At the ML-HSE06 level, Y₂₀Si₁₀Sr₁₀O₆₀ glass (remark: a learned potential made the glass) shows a predicted E_g including tail states of 5.08 eV. At the ML-HSE06 level, amorphous As35Ge13Si12S34Se6 (remark: a learned potential made the glass) shows a predicted E_g excluding tail states of 2.23 eV. According to ML-HSE06, GaAsSe glass (atomic ratio Ga:As:Se = 11:44:45) (remark: a learned potential made the glass) has a predicted E_g excluding tail states of 1.97 eV. According to ML-r2SCAN, Al₁₈.₄Si₁₃.₂Y₈.₄O₄₆.₁N₁₃.₈ glass (remark: a learned potential made the glass) has a predicted E_g including tail states of 3.54 eV. At the ML-HSE06 level, GaAsTe glass (atomic ratio Ga:As:Te = 8:49:43) (remark: a learned potential made the glass) shows a predicted E_g excluding tail states of 1.41 eV. According to ML-HSE06, Ge₃₃.₃Mg₅O₄₂N₁₉.₇ glass (remark: a learned potential made the glass) has a predicted E_g including tail states of 3.47 eV. At the ML-r2SCAN level, amorphous Ga95Mg5 oxide (remark: a learned potential made the glass) shows a predicted E_g including tail states of 3.13 eV. According to ML-HSE06, GeSiSbSe glass (atomic ratio Ge:Si:Sb:Se = 18:15:16:51) (remark: a learned potential made the glass) has a predicted E_g excluding tail states of 1.93 eV. According to ML-r2SCAN, amorphous Sr47Si43Ta10 oxide (remark: a learned potential made the glass) has a predicted E_g including tail states of 4.23 eV. According to ML-HSE06, amorphous Al53Sb47 oxide (remark: a learned potential made the glass) has a predicted E_g including tail states of 3.99 eV. According to ML-HSE06, GeSbSe glass (atomic ratio Ge:Sb:Se = 71:22:7) (remark: a learned potential made the glass) has a predicted E_g excluding tail states of 1.36 eV. At the ML-HSE06 level, Ta₁₅.₃Si₁₃.₉Mg₆.₄O₄₈.₃N₁₆.₁ glass (remark: a learned potential made the glass) shows a predicted E_g including tail states of 3.60 eV. According to ML-r2SCAN, Si₂₉.₈Sr₇.₅O₅₃.₉N₈.₈ glass (remark: a learned potential made the glass) has a predicted E_g including tail states of 3.67 eV. According to ML-HSE06, Y₂₄.₄Si₇.₉Mg₄.₇La₂.₄O₆₀.₆ glass (remark: a learned potential made the glass) has a predicted E_g including tail states of 5.21 eV. At the ML-r2SCAN level, Sr₂₅.₈Al₂₁.₁O₄₄.₆N₈.₅ glass (remark: a learned potential made the glass) shows a predicted E_g including tail states of 2.50 eV. At the ML-r²SCAN+D3 level, GaSiS glass (atomic ratio Ga:Si:S = 7:13:80) (remark: a learned potential made the glass) shows a predicted E_g excluding tail states of 2.20 eV.